Compound  Symmetry  Theory  Result
Ag$_7$TlTe  P4/nmm  ML-DFT-r2SCAN  intraband plasma energy at the r2SCAN level 4.64 eV
ordered Na$_{0.5}$Li$_{1.5}$Zn$_3$O$_4$  P2$_1$  ML-HSEsol  estimated bandgap energy 3.34 eV